Neural-network predictions for known or invented materials (not simulated directly).

When the PrH₂(111) (Fm-3m)/SrH₂(100) (Pnma) interface, lattice match 2 is calculated with ML-r2SCAN+rVV10 with HSE06 band edges (remark: this method failed a lab check; 4f levels left out), the barrier height ΦBn is 1.07 eV.